SrTi2ZnH4O7 (P-1, no. 2) was studied in ML-r²SCAN+SOC, where its spin-splitting parameter α of the conduction band equals 0.0000 eV Å.
Within ML-r²SCAN+SOC, RbLiHfCl6 (P-31c, no. 163) is found to have a spin-splitting parameter α of the conduction band of 0.0000 eV Å.
Within ML-r²SCAN+SOC, SiSb (C2/m) is found to have a spin-splitting parameter α of the conduction band of 0.0000 eV Å.
K4HfGeO6 (Cmcm, no. 63) was studied in ML-r²SCAN+SOC, where its spin-splitting parameter α of the conduction band equals 0.0000 eV Å.
Si3Ge2P5S15 (P1, no. 1) was studied in ML-r²SCAN+SOC, where its spin-splitting parameter α of the conduction band equals 0.0913 eV Å.
Within ML-r²SCAN+SOC, KHgBAsF10 (P-1, no. 2) is found to have a spin-splitting parameter α of the conduction band of 0.0000 eV Å.
SrAu2SnSeO3 (P1, no. 1) was studied in ML-r²SCAN+SOC, where its spin-splitting parameter α of the conduction band equals 0.2321 eV Å.
RbNa7Nd2CdBr16 (P1) was studied in ML-r²SCAN+SOC, where its spin-splitting parameter α of the conduction band equals 0.0630 eV Å.
Cu2MgSnSe4 (Cmm2, no. 35) was studied in ML-r²SCAN+SOC, where its spin-splitting parameter α of the conduction band equals 0.2879 eV Å.
Within ML-r²SCAN+SOC, Ra4GeBr4 (C2/m) is found to have a spin-splitting parameter α of the conduction band of 0.0000 eV Å.
Within ML-r²SCAN+SOC, Si3O6I (R-3m, no. 166) is found to have a spin-splitting parameter α of the conduction band of 0.0000 eV Å.
Within ML-r²SCAN+SOC, Ca2TeS2 (Cc, no. 9) is found to have a spin-splitting parameter α of the conduction band of 0.3119 eV Å.
Within ML-r²SCAN+SOC, Ca4RuI5 (C2/m, no. 12) is found to have a spin-splitting parameter α of the conduction band of 0.0000 eV Å.
Within ML-r²SCAN+SOC, AgCuZnGeSe4 (I-4, no. 82) is found to have a spin-splitting parameter α of the conduction band of 0.2401 eV Å.
Within ML-r²SCAN+SOC, C16H28Cl2O16S2 (P-1, no. 2) is found to have a spin-splitting parameter α of the conduction band of 0.0000 eV Å.
Within ML-r²SCAN+SOC, PbVO2(AsO4) (P21/c) is found to have a spin-splitting parameter α of the conduction band of 0.0000 eV Å.
Within ML-r²SCAN+SOC, Ge5H9IrO2 (P21/c) is found to have a spin-splitting parameter α of the conduction band of 0.0000 eV Å.
Within ML-r²SCAN+SOC, Li4P2O7 (P-1, no. 2) is found to have a spin-splitting parameter α of the conduction band of 0.0000 eV Å.
Ge28H18N6O10Zn2 (P-1, no. 2) was studied in ML-r²SCAN+SOC, where its spin-splitting parameter α of the conduction band equals 0.0000 eV Å.
Within ML-r²SCAN+SOC, Cs4Au6S5 (P31m, no. 157) is found to have a spin-splitting parameter α of the conduction band of 0.1049 eV Å.
Within ML-r²SCAN+SOC, K3YSc2S6 (C2/m, no. 12) is found to have a spin-splitting parameter α of the conduction band of 0.0000 eV Å.
Within ML-r²SCAN+SOC, Ba3ScTaGe4TeS4 (Cc, no. 9) is found to have a spin-splitting parameter α of the conduction band of 0.1572 eV Å.
Within ML-r²SCAN+SOC, SrCrS2F (P4/nmm, no. 129) is found to have a spin-splitting parameter α of the conduction band of 0.0000 eV Å.
Within ML-r²SCAN+SOC, AgAu2F8 (P-1, no. 2) is found to have a spin-splitting parameter α of the conduction band of 0.0000 eV Å.
LaZr3Ga2Si4Au3O8 (C2, no. 5) was studied in ML-r²SCAN+SOC, where its spin-splitting parameter α of the conduction band equals 0.1489 eV Å.
C10H7IClSO (P-1) was studied in ML-r²SCAN+SOC, where its spin-splitting parameter α of the conduction band equals 0.0000 eV Å.
Within ML-r²SCAN+SOC, Ca4SSe3 (P2/c, no. 13) is found to have a spin-splitting parameter α of the conduction band of 0.0000 eV Å.
LiY2F7 (Pnma, no. 62) was studied in ML-r²SCAN+SOC, where its spin-splitting parameter α of the conduction band equals 0.0000 eV Å.
RbBe2GaF8 (R-3m, no. 166) was studied in ML-r²SCAN+SOC, where its spin-splitting parameter α of the conduction band equals 0.0000 eV Å.
Rb3TlAg4Pd2Cl12 (Cmce) was studied in ML-r²SCAN+SOC, where its spin-splitting parameter α of the conduction band equals 0.0000 eV Å.
Within ML-r²SCAN+SOC, HfCl4 (P2_1, no. 4) is found to have a spin-splitting parameter α of the conduction band of 0.1216 eV Å.
Within ML-r²SCAN+SOC, Tl3TeAtO3 (P6_3/mmc, no. 194) is found to have a spin-splitting parameter α of the conduction band of 0.0000 eV Å.